Approximate values from a learned model for possibly hypothetical materials (not first-principles results)

We ran ML-DFT-r2SCAN on the (011) face of ScTa₂O₆F (Imma) and found that its surface energy per unit area is 0.90 J/m^2.
We ran ML-DFT-r2SCAN on the (02-21) surface of Y2Sc2GaSiIr3 (P-3m1) and found that its surface energy per unit area is 1.47 J/m^2.
We ran ML-DFT-r2SCAN on the (201̄) face of TlH₃C₂O₆ (C2) and found that its surface energy per unit area is 0.26 J/m^2.
When the (22-1) surface of HgCd7Y16Br32 (C2/m) is calculated with ML-DFT-r2SCAN, the surface energy per unit area is 0.17 J/m^2.
When the (012) face of FeMnSi (Pnma) is calculated with ML-DFT-r2SCAN, the surface energy per unit area is 2.06 J/m^2.
When the (100) surface of Zr8Ru2V5 (P4/nmm) is calculated with ML-DFT-r2SCAN, the surface energy per unit area is 1.91 J/m^2.
When the (110) face of ScMgAuAl (F4̄3m) is calculated with ML-DFT-r2SCAN, the surface energy per unit area is 1.10 J/m^2.
When the (303̄1) face of GdNi₂Au₃ (P6/mmm) is calculated with ML-DFT-r2SCAN, the surface energy per unit area is 1.36 J/m^2.
When the (101̄) face of SrMg₂In₂N₄ (Cm) is calculated with ML-DFT-r2SCAN, the surface energy per unit area is 1.22 J/m^2.
We ran ML-DFT-r2SCAN on the (100) face of Cd₄YCo₃O₁₂ (C2/m) and found that its surface energy per unit area is 1.05 J/m^2.
We ran ML-DFT-r2SCAN on the (221) surface of KTa3Ga7Co4 (C2/c) and found that its surface energy per unit area is 1.11 J/m^2.
We ran ML-DFT-r2SCAN on the (101) face of YCoSn₂ (P2₁/m) and found that its surface energy per unit area is 0.92 J/m^2.
When the (001) face of SrHfRh₆ (P4/mmm) is calculated with ML-DFT-r2SCAN, the surface energy per unit area is 1.20 J/m^2.
When the (110) face of Y₂MnNbSi₄ (Cmcm) is calculated with ML-DFT-r2SCAN, the surface energy per unit area is 1.52 J/m^2.
When the (100) surface of Ir6Zn5Sn (Immm) is calculated with ML-DFT-r2SCAN, the surface energy per unit area is 1.85 J/m^2.
When the (112̄0) face of Zr₂Al₆WC₂O₁₁ (P3) is calculated with ML-r2SCAN+rVV10, the surface energy per unit area is 2.14 J/m^2.
We ran ML-DFT-r2SCAN on the (011̄) face of Ca₂Ag₂SiO₅ (P1̄) and found that its surface energy per unit area is 0.71 J/m^2.
When the (110) face of RbVO₃ (Pbcm) is calculated with ML-DFT-r2SCAN, the surface energy per unit area is 0.29 J/m^2.
When the (100) face of Sc₃BaC₄ (Immm) is calculated with ML-r2SCAN+rVV10, the surface energy per unit area is 1.00 J/m^2.
When the (101̄2) face of BScTe₃ (P3̄1m) is calculated with ML-r2SCAN+rVV10, the surface energy per unit area is 0.32 J/m^2.
We ran ML-DFT-r2SCAN on the (010) face of Al₃Cu₁₂Pd₄Pt₈ (Immm) and found that its surface energy per unit area is 1.76 J/m^2.
We ran ML-DFT-r2SCAN on the (221) face of Zr₃As (Pm3̄n) and found that its surface energy per unit area is 1.54 J/m^2.
When the (101̄) face of In₂ZrSe₅ (C2/m) is calculated with ML-DFT-r2SCAN, the surface energy per unit area is 0.19 J/m^2.
We ran ML-DFT-r2SCAN on the (130) surface of Mg3PbN (Cmcm) and found that its surface energy per unit area is 0.71 J/m^2.